A fitted model's guesses (not simulated directly)

Calculations on SrCaBiTaO6 [R3] with ML-r2SCAN meta-GGA yield a predicted E_gap of 3.7 eV.

With ML-r2SCAN+U, we obtain for LaMnCO5 [P-1] a hole effective mass of 5 m₀.